## trigonal GeO2(10-10) with a Be(0001) overlayer, fit 2
ML-r²SCAN+rVV10 with HSE06 band edges results
remark: this method failed a lab check
Ec − EF at the interface: 0.77 eV

## SrBiO3(10-1) with a TaC(100) overlayer
ML-r²SCAN+rVV10 with HSE06 band edges results
remark: this method failed a lab check
Ec − EF at the interface: 0.07 eV